Surrogate-model predictions

At the ML-predicted r2SCAN+rVV10 level, Gd₃NbO₇ (111) grown on BaGeF₆ (112̄0) shows a work of separation (WoS) of 1.63 J/m^2.

At the ML-predicted r2SCAN+rVV10 level, fcc Co (110) grown on hexagonal CdSe (101̄0) (remark: this method failed a lab check: work of separation) shows a work of separation (WoS) of 1.68 J/m^2.

According to ML-predicted r2SCAN+rVV10, P63/mmc Zn(0001) on Pm-3m CsCl(110) (remark: this method failed a lab check: work of separation) has a work of separation (WoS) of 0.35 J/m^2.

According to ML-predicted r2SCAN+rVV10, Fddd Sc2S3(001) on P-4m2 CdZnTe2(112) [zincblende (110)] has a work of separation (WoS) of 0.42 J/m^2.

At the ML-predicted r2SCAN+rVV10 level, ZrSi₂ (010) grown on InAs (110) (remark: this method failed a lab check: work of separation) shows a work of separation (WoS) of 1.81 J/m^2.

At the ML-predicted r2SCAN+rVV10 level, I4/mmm ZrH2(101) on I4/m Ti5Te4(100) shows a work of separation (WoS) of 0.59 J/m^2.

According to ML-predicted r2SCAN+rVV10, Be (0001) deposited on TaSi₂ (112̄1) (C40 type) (remark: this method has passed no lab check, and failed one on pairs that react) has an interfacial cleavage energy of 2.71 J/m^2.

At the ML-predicted r2SCAN+rVV10 level, TiSe₂ (0001) grown on CsF (100) (remark: this method failed a lab check: work of separation) shows a work of separation (WoS) of 0.24 J/m^2.

According to ML-predicted r2SCAN+rVV10, InAs (110) grown on RbGeI₃ (110) has a work of separation (WoS) of 0.25 J/m^2.

At the ML-predicted r2SCAN+rVV10 level, Ca (001) deposited on CaSnO₃ (001) (orthorhombic perovskite type) (remark: this method failed a lab check: a work of adhesion's change between two substrates) shows an interfacial cleavage energy of 3.13 J/m^2.

At the ML-predicted r2SCAN+rVV10 level, CaO (100) grown on KLaTe₂ (0001) shows a work of separation (WoS) of 0.24 J/m^2.

At the ML-predicted r2SCAN+rVV10 level, PtSe₂ (0001) grown on Nb₃B₄ (001) shows a work of separation (WoS) of 2.12 J/m^2.

At the ML-predicted r2SCAN+rVV10 level, NiBr₂ (0001) grown on Ar (111) shows a work of separation (WoS) of 0.17 J/m^2.

At the ML-predicted r2SCAN+rVV10 level, Fd-3m ZrW2(110) on P-3m1 MgI2(0001) (remark: this method failed a lab check: work of separation) shows a work of separation (WoS) of 0.63 J/m^2.

At the ML-predicted r2SCAN+rVV10 level, AgCl (110) grown on BeO (0001)A shows a work of separation (WoS) of 0.78 J/m^2.

According to ML-predicted r2SCAN+rVV10, KDyS₂ (101̄4) grown on cubic GeTe (100) has a work of separation (WoS) of 0.71 J/m^2.

At the ML-predicted r2SCAN+rVV10 level, I41/amd Mg2NF(001) on R-3m KDyS2(10-14) shows a work of separation (WoS) of 1.05 J/m^2.

According to ML-predicted r2SCAN+rVV10, Rh (110) grown on LaGa₂ (101̄2) has a work of separation (WoS) of 3.98 J/m^2.

At the ML-predicted r2SCAN+rVV10 level, LaSb (100) grown on SrIn₂O₄ (001) (remark: this method failed a lab check: work of separation) shows a work of separation (WoS) of 1.12 J/m^2.

According to ML-predicted r2SCAN+rVV10, Mg (0001) deposited on LiYF₄ (101) (scheelite type) (remark: this method failed a lab check: a work of adhesion's change between two substrates) has an interfacial cleavage energy of 0.37 J/m^2.

At the ML-predicted r2SCAN+rVV10 level, CaF₂ (110) grown on Cs₂PbCl₆ (110) shows a work of separation (WoS) of 0.19 J/m^2.

According to ML-predicted r2SCAN+rVV10, Pm-3m Fe4N(111) on P63/mmc Ti2AlC(0001) has a work of separation (WoS) of 5.25 J/m^2.

At the ML-predicted r2SCAN+rVV10 level, Cu (111) grown on TaAs (001) shows a work of separation (WoS) of 4.06 J/m^2.

At the ML-predicted r2SCAN+rVV10 level, Fe (110) grown on FeNi₃ (100) shows a work of separation (WoS) of 5.11 J/m^2.

At the ML-predicted r2SCAN+rVV10 level, TiAl (110) grown on K₂O (111) (remark: this method failed a lab check: work of separation) shows a work of separation (WoS) of 0.48 J/m^2.

According to ML-predicted r2SCAN+rVV10, Fm-3m LaTe(100) on Fm-3m Cu(111) has a work of separation (WoS) of 1.62 J/m^2.

According to ML-predicted r2SCAN+rVV10, TiAl₃ (112) grown on LaCuO₃ (112̄0) has a work of separation (WoS) of 4.6 J/m^2.

According to ML-predicted r2SCAN+rVV10, ErSb (100) grown on RuAl (111) has a work of separation (WoS) of 2.93 J/m^2.

According to ML-predicted r2SCAN+rVV10, Pm-3m RuAl(100) on Cmcm YGe(001) has a work of separation (WoS) of 4.2 J/m^2.

At the ML-predicted r2SCAN+rVV10 level, Pt₃Ge (101) grown on IrSi (010) shows a work of separation (WoS) of 3.39 J/m^2.

At the ML-predicted r2SCAN+rVV10 level, Fm-3m ScSb(100) on Ccce AuSn4(010) shows a work of separation (WoS) of 0.75 J/m^2.

According to ML-predicted r2SCAN+rVV10, P42/mnm SnO2(100) on P4/nmm LaSF(001) has a work of separation (WoS) of 0.51 J/m^2.